This document contains no calculations or measurements, only machine-learned estimates of what each named method would give. Some random noise has been added.

Here the dopant segregation energy for Zn on a host lattice site placed at the PtGe2-on-Si(001) interface (remark: an idealized interface) is given by surrogate r2SCAN as -1.3 eV.
For the pair binding strength (energy by which the neutral pair lies below its separate neutral constituents) for Sc occupying one Zn site and substitutional Si on the O site on neighbouring sites in ZnO (P63mc), the surrogate HSE06 value is 0.73 eV.
In surrogate r2SCAN+rVV10, the relaxed interfacial work of separation associated with an overlayer of Nb(110) on ZrO2(101) (tetragonal zirconia structure) with 4.4 atoms of H per square nanometre at the buried interface (remark: this method failed a lab check: a work of adhesion's change between two substrates) is 1.67 J/m².
The surrogate r2SCAN+rVV10 result for the relaxed separation work (lower of the values for leaving the impurity on the film or on the substrate) of Au(111) bonded to V-ended SrVO3(001) (cubic perovskite structure) with 0.83 ML of B in between (remark: this method has passed no lab check, and failed one on pairs that react) is 2.00 J/m2.
The surrogate r2SCAN value of the interface segregation energy (referenced to the dopant inside the semiconductor, negative if the best interface site attracts it) for the YCu5 (relaxed from COD 2106139)/Si(110) interface with Ga at a site normally held by Si (remark: an idealized interface) is -0.9 eV.
